These notes report only estimates from a machine-learned model of what the named methods would give, not calculations or measurements. Some random noise has been added.

The ML-HSE06 hybrid DFT value of the pairing energy (neutral pair from neutral constituents, positive = bound) for the Ru(i)–Ag(i) center in zinc-blende Si0.5Ge0.5 (an ordered alloy) is about 0.6 eV.
Evaluating the binding energy of the complex (neutral pair from neutral constituents, positive if bound) for Ag on Si's site next to Na on Si's site in diamond cubic Si (Fd-3m) with ML-HSE06 hybrid DFT gives 1.6 eV.
If ML-HSE06 hybrid DFT is used for the lithium-oxygen pair (Li_Si–O_i) in sinoite (Si2N2O), the resulting pairing energy (neutral pair from neutral constituents, positive if bound) is 2.29 eV.
The binding energy of the complex for neutral pair from neutral constituents (> 0 is attractive) for the (Vac_O + Be_Mg) complex in rock-salt MgO, according to ML-HSE06 hybrid DFT, is 0.53 eV.
Evaluating the binding energy (positive if they attract) (between neutral defects) for the O–Re complex (O_{Si}–Re_{Si}) in elemental silicon-I with ML-HSE06 hybrid DFT gives 1.8 eV.
